| Crystal | Functional | Remark | Conduction band discontinuity ΔE$_{c}$ (positive if higher in β-Ga$_{2}$O$_{3}$) [eV] |
|---|---|---|---|
| β-(Al$_{0.75}$Ga$_{0.25}$)$_{2}$O$_{3}$/β-Ga$_{2}$O$_{3}$ heterojunction, (−201) orientation, at the in-plane lattice constant of β-Ga$_{2}$O$_{3}$ | an ML model of a dielectric-dependent hybrid + spin-orbit coupling | this method failed a lab check | -1.22 |